Machine-learning estimates, not calculations

Fd-3m NdMg2(111) on Pm-3m CoGa(111) by surrogate r²SCAN+rVV10 => work of separation W<sub>sep</sub> 3.38 J/m^2